Estimated by a model fitted to DFT

estimated r²SCAN run on rock-salt ZrN, vacancy-assisted diffusion of substitutional Cr on N sites finished: migration barrier = 4.26 eV
surrogate HSE06 run on Si, Cr interstitial complexed with a single vacancy (remark: shallow levels aren't counted) finished: acceptor ionization energy (-/0) = 0.75 eV
ML-predicted HSE06 run on CuAu-I ordered InGaAs2, Y atom occupying an In lattice site complexed with a Si atom occupying an As lattice site, an ordered alloy (remark: shallow levels aren't counted) finished: acceptor ionization energy (-/0) = 0.15 eV
surrogate HSE06 run on 4H-SiC, Sc atom occupying a Si lattice site complexed with a Sb atom occupying a C lattice site finished: binding energy Eb (Sb(C)•• + Sc(Si)× → (Sb(C)-Sc(Si))••, positive = bound) = 1.26 eV
ML-predicted HSE06 run on sapphire (Al2O3), Fe atom occupying an Al lattice site complexed with a C atom occupying an O lattice site (remark: shallow levels aren't counted) finished: (2-/-) level relative to the valence band maximum = 5.33 eV
ML-estimated HSE06 run on Y2O3 (Ia-3), P migration by the interstitial mechanism, bixbyite, charge -1 finished: migration barrier = 1.35 eV
ML-predicted HSE06 run on MgO (Fm-3m), Cd on Mg's site next to a vacancy of O finished: binding energy Eb (Cd(Mg)× + V(O)• → (Cd(Mg)-V(O))•, positive = bound) = 0.46 eV
ML-predicted HSE06 run on InP, Si atom occupying an In lattice site complexed with a Fe atom occupying an In lattice site finished: binding energy Eb (Fermi level at the valence band maximum, positive = bound) = -0.01 eV